Estimates from a network trained on simulations for known or invented materials (not first-principles results)

[ML-r²SCAN] Ti6IrAs2 (P-62m): plasma frequency ωp = 2.78 eV
[ML-r²SCAN] UTe7O24 (R-3), at 300 K: lattice thermal conductivity without isotope scattering = 33 W/(m·K)
[ML-r²SCAN] PrFeB4 (Pbam): plasma frequency ωp = 2.01 eV
[ML-r²SCAN] Cd3SeCl8(301) (I4/mmm): surface energy = 0.15 J m⁻²
[ML-r²SCAN] aluminum in ruthenium at 800 K: Gibbs free energy of grain boundary segregation = -0.36 eV
[ML-r²SCAN+rVV10] bilayer SnSb2F12 (remark: this method failed a lab check): interfacial work of separation = 0.317 J m⁻²
[ML-r²SCAN+D3] As15Sb31S54 glass (remark: a learned potential made the glass): energy of formation = -0.14 eV/atom
[ML-r²SCAN+rVV10] ThGe(100)/LiF(100) (remark: this method failed a lab check): separation work = 0.36 J m⁻²